Within ML-r²SCAN+D3, Ge6Si18Se76 glass (remark: a learned potential made the glass) is found to have an estimated band gap excluding tail states of 1.95 eV.
Within ML-DFT-HSE06, amorphous La50Si30Ta20 oxide (remark: a learned potential made the glass) is found to have an estimated E_gap (incl. tail states) of 5.36 eV.
Sb71Se29 glass was studied in ML-r²SCAN+D3 (remark: a learned potential made the glass), where its estimated band gap excluding tail states equals 1.02 eV.
Within ML-DFT-HSE06, Si13Sb46S41 glass (remark: a learned potential made the glass) is found to have an estimated band gap excluding tail states of 1.80 eV.